Neural-network predictions for real and hypothetical materials.

When cubic Gd2O3(110) with a cubic BaO(100) overlayer is calculated with ML-r2SCAN+rVV10 with HSE06 band edges (remark: 4f levels left out), the valence offset (film less substrate) is 0.92 eV.
When cubic AlP(111)A with a hexagonal Li3N(11-20) overlayer is calculated with ML-r2SCAN+rVV10 with HSE06 band edges, the valence offset (film less substrate) is 0.03 eV.
We ran ML-r2SCAN+rVV10 with HSE06 band edges on tetragonal Ca4Sb2O(001) with an orthorhombic MgTi2O5(001) overlayer and found that its valence offset (film less substrate) is -4.01 eV.
We ran ML-r2SCAN+rVV10 with HSE06 band edges on cubic AlAs(110) with a hexagonal ScAl3C3(0001) overlayer and found that its valence offset (film less substrate) is 1.14 eV.
When I4/mmm Sr2ZnN2(001) on Fm-3m CaSe(100) is calculated with ML-r2SCAN+rVV10 with HSE06 band edges, the valence offset (film less substrate) is 0.43 eV.
When orthorhombic AlInN2(100) [wurtzite (11-20)] with a tetragonal MgAs4(100) overlayer is calculated with ML-r2SCAN+rVV10 with HSE06 band edges, the valence offset (film less substrate) is 1.31 eV.
When R-3m TlSbTe2(10-14) on R3m Sb2TeSe2(0001) is calculated with ML-r2SCAN+rVV10 with HSE06 band edges, the valence offset (film less substrate) is 0.59 eV.
We ran ML-r2SCAN+rVV10 with HSE06 band edges on P-3m1 HfS2(0001) on P42/nmc ZrO2(100) and found that its valence offset (film less substrate) is -0.04 eV.
When I4/mmm Bi2O2Se(103) on Fm-3m PbSe(100) is calculated with ML-r2SCAN+rVV10 with HSE06 band edges, the valence offset (film less substrate) is -1.09 eV.
We ran ML-r2SCAN+rVV10 with HSE06 band edges on hexagonal BN(0001) with a tetragonal SnO2(110) overlayer and found that its valence offset (film less substrate) is -2.30 eV.
When rhombohedral NaTmS2(10-14) with a cubic CuI(100) overlayer is calculated with ML-r2SCAN+rVV10 with HSE06 band edges (remark: 4f levels left out), the valence offset (film less substrate) is 1.54 eV.
We ran ML-r2SCAN+rVV10 with HSE06 band edges on InSe(0001) (P6_3/mmc) with a rhombohedral Ag3AsS3(11-20) overlayer and found that its valence offset (film less substrate) is 0.87 eV.
When C2/c Ta2O5(100) on F-43m TiNiSn(110) is calculated with ML-r2SCAN+rVV10 with HSE06 band edges, the valence offset (film less substrate) is -3.63 eV.
When Fd-3m Si(100) on Fd-3m Si(100), fit 2 is calculated with ML-r2SCAN+rVV10 with HSE06 band edges, the valence offset (film less substrate) is 0.02 eV.
When cubic K2Te(111) with a cubic BaF2(110) overlayer is calculated with ML-r2SCAN+rVV10 with HSE06 band edges, the valence offset (film less substrate) is -4.78 eV.
We ran ML-r2SCAN+rVV10 with HSE06 band edges on triclinic Ca2V2O7(101) with a cubic CdO(100) overlayer and found that its valence offset (film less substrate) is 1.41 eV.
When tetragonal LaOF(101) with a tetragonal BaAl2Te4(100) overlayer is calculated with ML-r2SCAN+rVV10 with HSE06 band edges, the valence offset (film less substrate) is 1.64 eV.
When cubic Ge(111) with a rhombohedral Bi2Te2S(0001) overlayer is calculated with ML-r2SCAN+rVV10 with HSE06 band edges, the valence offset (film less substrate) is -0.78 eV.
When orthorhombic RbO(011) with a cubic Li2S(111) overlayer is calculated with ML-r2SCAN+rVV10 with HSE06 band edges, the valence offset (film less substrate) is -1.54 eV.
We ran ML-r2SCAN+rVV10 with HSE06 band edges on trigonal SnS2(0001) with a rhombohedral ZnPdF6(0001) overlayer and found that its valence offset (film less substrate) is -2.91 eV.
We ran ML-r2SCAN+rVV10 with HSE06 band edges on P21/m HfS3(001) on Pmc21 AlGaN2(100) [wurtzite (11-20)] and found that its valence offset (film less substrate) is -0.39 eV.
When orthorhombic SrIn2O4(001) with a cubic CsBr(110) overlayer is calculated with ML-r2SCAN+rVV10 with HSE06 band edges, the valence offset (film less substrate) is -0.26 eV.
When rhombohedral Th3N4(0001) with a cubic GaP(110) overlayer is calculated with ML-r2SCAN+rVV10 with HSE06 band edges, the valence offset (film less substrate) is 0.41 eV.
When rhombohedral AlF3(0001) with a hexagonal MoSe2(0001) overlayer is calculated with ML-r2SCAN+rVV10 with HSE06 band edges, the valence offset (film less substrate) is 7.04 eV.